At the ML-DFT-r2SCAN level, orthorhombic Dy$_{2}$Ni$_{2}$Sn (space group Immm, #71) shows a DOS at the Fermi level (SOC included) of 0.611 per eV per atom.